{"formula": "ordered SnTe0.25S0.75", "sg": "P-1, no. 2", "case": "point defect V_Te", "xc": "ML-HSE06", "remark": "further charges may be stable", "transition level above valence band (0/-1) [eV]": 0.73}
{"formula": "Al2GeSe", "sg": "I-42d, no. 122", "case": "point defect Ga_Ge", "xc": "ML-HSE06", "remark": "further charges may be stable", "transition level above valence band (0/-1) [eV]": 0.36}
{"formula": "AcCl3", "sg": "P6_3/m, no. 176", "case": "point defect Hf_Ac", "xc": "ML-HSE06", "remark": "further charges may be stable", "transition level above valence band (0/-1) [eV]": 5.51}
{"formula": "double perovskite Ba2CaO6Te", "case": "point defect N_O", "xc": "ML-r²SCAN with HSE06 band edges", "remark": "further charges may be stable", "transition level above valence band (0/-1) [eV]": 2.37}
{"formula": "BaSe4SnZn", "sg": "P4/nbm, no. 125", "case": "point defect V_Sn", "xc": "ML-r²SCAN+rVV10 with HSE06 band edges", "remark": "further charges may be stable", "transition level above valence band (0/-1) [eV]": 1.65}
{"formula": "Ba3Ca2N6Si2", "sg": "C2/c, no. 15", "case": "point defect S_N", "xc": "ML-HSE06", "remark": "further charges may be stable", "transition level above valence band (0/-1) [eV]": 2.56}
{"formula": "FK3O", "sg": "Pm-3m, no. 221", "case": "point defect V_F", "xc": "ML-DD-RSH-CAM", "remark": "further charges may be stable", "transition level above valence band (0/-1) [eV]": 4.18}
{"formula": "Ag2BeGa2S8Zn3", "sg": "P1, no. 1", "case": "point defect Li_Zn", "xc": "ML-r²SCAN with HSE06 band edges", "remark": "further charges may be stable", "transition level above valence band (0/-1) [eV]": 0.32}